Q: What does an ML model of a dielectric-dependent hybrid + spin-orbit coupling give for β-(AlxGa1−x)2O3 (x = 0.75)/β-(AlxGa1−x)2O3 (x = 0.375), strained to β-Al0.5Ga1.5O3 (010) (remark: this method failed a lab check)?
A: The hole barrier from the first layer into the second is -0.16 eV.

Task: estimate the ML model of a dielectric-dependent hybrid + spin-orbit coupling result for yttrium scandate/YLuO3, strained to SrHf0.75Ti0.25O3 (001) (remark: this method failed a lab check).
Answer: hole barrier from the first layer into the second -0.30 eV

Q: What does an ML model of a dielectric-dependent hybrid + spin-orbit coupling give for CaxPb1−xHfO3 (x = 0.5)/BaxPb1−xHfO3 (x = 0.5), strained to LaInO3 (001) (remark: this method failed a lab check)?
A: The hole barrier from the first layer into the second is 0.50 eV.

Task: estimate the ML model of a dielectric-dependent hybrid + spin-orbit coupling result for K0.5Ag0.5Nb0.75Sb0.25O3/La0.5Y0.5Al0.5Lu0.5O3, strained to SrTiO3 (001) (remark: this method failed a lab check).
Answer: hole barrier from the first layer into the second -0.02 eV